Predictions of a model fitted to DFT for real and hypothetical materials (not calculations)

Q: What does ML-r²SCAN, quasi-harmonic to first order give for Ni₃Sc₃C (No. 227)?
A: The direction-averaged linear expansion coefficient αL(300 K) computed with the r2SCAN functional is 10.2 10⁻⁶/K.

Q: What does ML-r²SCAN with HSE06 band edges give for Si(110) covered by PtSn₂, with segregated Ge (remark: this method failed a lab check)?
A: The electron barrier height is 0.65 eV.

Task: estimate the ML-r²SCAN+rVV10 with HSE06 band edges result for interstitial P in Cd2Sn2As3P (C2) (in the growth that favours it most) (remark: further charges may be stable).
Answer: formation energy (EF = Eg/2) 2.23 eV

Task: estimate the ML-r2SCAN result for the (101) face of Sc₁₈Ga₃Si₇Ni₄Ag₆ (No. 123).
Answer: work function 3.57 eV